This document contains no calculations or measurements, only machine-learned estimates of what each named method would give. Some random noise has been added.

For a system consisting of interstitial F located at the Si(111)/Yb (fcc) boundary (remark: an idealized interface), the ML-estimated r2SCAN dopant segregation energy is -2.34 eV.
The entry for Ti at an interstitial site at the interface between amorphous Zn0.7Zr0.3O1.3 and Si(001) (remark: an idealized interface; a learned potential made the glass) records the ML-estimated r2SCAN energy of segregation (dopant at the optimal interface site minus dopant in the semiconductor) as -1.46 eV.
For S occupying one Si site at the interface between Hf and Si(001) (remark: an idealized interface), we find the ML-estimated r2SCAN interface segregation energy (lowest-energy interface site minus semiconductor bulk site) to be about -3.2 eV.
For a system consisting of an interface between Y5Ge3 and Si(111) containing the vanadium interstitial (remark: an idealized interface), the ML-estimated r2SCAN dopant segregation energy (best interface site relative to the semiconductor interior, negative if the interface is preferred) is about -1.72 eV.
Method: ML-estimated r2SCAN; property: segregation energy (negative when the best interface site is more stable than a site inside the semiconductor); structure: Y2In on Si(001) with Ni at an interstitial site at the interface (remark: an idealized interface); value: -1.38 eV.
Applied to a single Ru interstitial at the interface of amorphous HfO2 on Si(001) (remark: an idealized interface; a learned potential made the glass), ML-estimated r2SCAN gives the dopant segregation energy as about -0.31 eV.
Method: ML-estimated r2SCAN; property: interface segregation energy; structure: the AuCu3/Si(001) interface with N on a host lattice site (remark: an idealized interface); value: about -0.8 eV.
Using ML-estimated r2SCAN, we find that the segregation energy (dopant energy at the best interface site minus that inside the semiconductor) for the Ni_i defect where amorphous Zr0.8Sc0.2O1.9 meets Ge(001) (remark: an idealized interface; a learned potential made the glass) is 0.56 eV.
For the RhSi/Ge(001) interface with the Ti_i defect (remark: an idealized interface), the segregation energy per atom (most stable interface position minus a position inside the semiconductor) expected from ML-estimated r2SCAN is about -2.5 eV.
Estimated segregation energy (energy change on moving the dopant from inside the semiconductor to its most stable interface site) for S occupying one Ge site at the interface between Tl and Ge(001) (remark: an idealized interface) (ML-estimated r2SCAN): about -2.53 eV.
As for the Zn interstitial sitting between the Ca5Ge3 film and the SiGe(110) surface (remark: an idealized interface), the interfacial segregation energy with ML-estimated r2SCAN comes out at -2.5 eV.
The table lists the ML-estimated r2SCAN best-site segregation energy for Au at an interstitial site at the plane of contact between CoSi and Si(111) (remark: an idealized interface) as -2.5 eV.
